Within ML-PBE0, rhombohedral Rb2NaSc7Al8F48 (space group R-3m, no. 166) is found to have an estimated band gap of 9.5 eV.
triclinic scandium titanium oxide (ScTi3O8) (space group P-1, no. 2) was studied in ML-DFT-HSE06, where its estimated band gap equals 2.4 eV.